Estimates, from a fitted model

Columns: ML-estimated bandgap [eV]; ML-estimated bulk modulus [GPa]
K2SeCl4: 2.67 13.2
Nd2.9Y0.1CoGaSe7: 1.22 57
InB3PbS7: 2.29 38.2
Sb2NaFeO7 [P2_1]: 2.53 153
Pr2O2GeN2: 2.98 121
AgLaSrSe2S: 2.31 52
CdCuAgGeSe3.76S0.24 [I-4]: 1.27 56
K1.9Cs0.1ReBr6: 1.99 15.0
ZrNa2S3 [C2/m]: 2.83 40.8
GaAs4F4 [Pna2_1]: 2.33 18.7
K1.25Bi7.2La0.05Pb3.5Se15: 0.47 40.8
HgCsSbS3: 2.30 18.7
Ni0.995B0.005O: 3.80 190
FeWClO4: 2.14 43.1
PbNa2O3: 2.60 76
Ca0.02OSSr0.98Zn: 3.48 72